Rough figures, taken from calculations and perturbed at random

{"compound": "monoclinic HfO2", "system": "substitutional Mg on the Hf site immediately neighbouring the Sn_Hf substitutional defect", "method": "approximate HSE06", "transition level above valence band (-2/-4) [eV]": 4.48}
{"compound": "Y2O3", "space_group": "Ia-3", "system": "vacancy-mediated titanium diffusion, bixbyite, on Y's site, paired with a vacancy of Y, charge -2", "method": "approximate HSE06", "energy barrier for diffusion (excluding formation) (in all three dimensions) [eV]": 2.72}